Estimates for ideal, clean interfaces

formula	functional	W_sep [J/m^2]
orthorhombic Nb₂C (100) on hexagonal PtSn (10-11)	surrogate r2SCAN+rVV10	3.4
t-ZrO₂ (001) on rhombohedral perovskite PrAlO₃ (01-12)	surrogate r2SCAN+rVV10	2